Properties predicted by machine learning for real and hypothetical materials

Formula & Space group & Functional & Predicted electronic band gap [eV] \\
\hline
MgCaBaTe₃ & P-1 & ML-G0W0 with spin-orbit coupling & 2.89 \\
CaK₂O₂ & P2₁/c & ML-HSE & 3.77 \\
ZrOS & P213 & an ML model of an optimally tuned hybrid with spin-orbit coupling & 3.76 \\
ordered W₀.₆Mo₀.₄O₃ & P2₁/m & ML-HSE & 2.69 \\
SnIn₂MgP₄ & I-42m & ML-HSE & 1.83 \\
ordered Mg₀.₅Zn₀.₂₅Cd₀.₂₅Se₀.₅S₀.₅ & P2₁/c & ML-DD-r2SCANH with spin-orbit coupling & 3.64 \\
Ru₃TiBa₅O₁₄ & Pca2₁ & ML-HSE & 1.64 \\
Ag₄BaSe₃ & Cmcm & ML-HSE & 0.70 \\